Estimates, from a fitted model

# ML-estimated melting point [K]; ML-estimated atomic volume [Å³]; ML-estimated shear modulus [GPa]; ML-estimated coefficient of thermal conductivity [W/mK]
Ga3LuSe6: 1303 24.9 21.0 0.91
Rb1.9Cs0.1TeBr6: 971 35.0 7.2 0.453
Ru8Eu26Al9: 973 29.2 18.1 1.30
F2C: 152 13.87 3.40 3.53
TeRu: 1645 19.19 55 17.1
ZnN: 1264 11.24 67 8.2
C3F10: 129 13.38 4.68 3.22
Pd2Yb: 1665 17.73 39.0 20.4